intermetallic Cr6V5In (space group Immm, orthorhombic) was studied in ML-r²SCAN, where its lowest bulk plasmon energy equals 15 eV.

Within ML-r²SCAN, CuSiPS (space group R3m) is found to have a first-moment Debye temperature of 538 K.

Within ML-r²SCAN+U, the strontium gallium molybdenum oxide Sr2GaMoO6 (space group Fm-3m, cubic) is found to have a net magnetization of 0.06 μ_B/atom.

ZrVO3 (space group Pnma) was studied in ML-r²SCAN+U, where its highest zone-center longitudinal optical phonon frequency equals 672 cm⁻¹.

Within ML-r²SCAN, intermetallic ScSnZr2 (space group Pmm2, orthorhombic) is found to have a C_abs/V of a small sphere in water (400–700 nm) of 15 μm²/μm³.

Within ML-r²SCAN, BaUPO2 (space group Cmcm, orthorhombic) (at T = 300 K) is found to have a lattice thermal conductivity along [001] of 5 W m⁻¹ K⁻¹.

Within ML-r²SCAN, the lanthanum rhodium germanide LaRhGe2 (space group Immm, orthorhombic) is found to have a ρλ along the most favorable axis of 15 ×10⁻¹⁶ Ω m².

Within ML-r²SCAN+rVV10, Mo3Ge(100) grown on CaGeN2(110) is found to have a minimum distance across the interface d_min of 2.0 Å.